Estimates, from a fitted model

Columns: ML-estimated atomic volume [Å³/atom]; ML-estimated thermal conductivity [W/(m K)]; ML-estimated melting point [kelvins]
MgPt₂S₃ | 18.3 6.3 1482
AuLaRh₄ [P6/mmm] | 17.5 17.2 1836
Cs₃O₈ScV₂ | 18.2 1.54 1536
Al₆Ca₃S₁₆Tl₄Zr | 25 0.75 1260
Cl₆Cs₅O₁₃V₅Zn | 22 0.94 813
GdPIr3 | 16.1 10.0 2053
Cs₆Mn₀.₉₂Cd₀.₀₈Cl₈ | 36 0.60 842
Sr3Li4Sn2N6 | 13.4 5.2 1445
Ga₂Rh₆Tb₅ | 19.1 17.5 1543
F₀.₁Fe₀.₉ | 12.0 23.9 1601
CdK₂O₄Si | 15.5 2.09 1466
Br₇CuRe₃ | 27 1.18 747
Al₈LaV₄ | 16.4 5.1 1713
Cl₁₅Cs₂Nb₆O₃Se [P3̄1c] | 24 0.96 846
Al₂Sb₂Sm | 27 17.2 1380
Sc₀.₀₅In₀.₉₅N | 15.3 35.0 1682
Cs₃I₇Mg₂ | 43 0.404 742
CePt₃Sn | 19.5 5.7 1603
C₂Cs₃O₇Tb | 18.5 1.00 1254
Cs₃F₆V [P2₁/c] | 21 0.88 1043
Sb9PNO12F5 | 16.6 1.16 766
C₆PtRu₂Sc | 11.2 16.5 1734
BH₇C₅BrClO₂ | 11.9 1.48 426
Li₃O₇ScSi₂ [P6₃/mmc] | 10.7 3.58 1638
La₂O₁₂Se₃W | 14.4 1.46 1186
Cu₇H₄N₃OTl | 12.3 1.50 854
Ag₈C₆K₂O₁₁S₂ | 14.9 0.66 768
Cl₂GeO₄ | 18.3 2.50 391
Sr₅Hf₀.₇₅Zr₂.₂₅F₂₂ | 13.6 1.47 1199
Ce₂Ge₃Mn₃O₁₂ [Ia3̄d] | 12.6 2.65 1683
CdCr₂Se₅Sn | 23 1.50 1292
O₇SeV₂ | 12.8 2.15 797